Q: What does ML-r2SCAN and r2SCAN+rVV10 give for monoclinic Cs2BeBr4 (space group P2_1/c, #14)?
A: The vibrational part of the static dielectric constant is 3.08.

Task: estimate the ML-r2SCAN and r2SCAN+rVV10 result for K5S2Br (space group P-1).
Answer: vibrational part of the static dielectric constant 3.27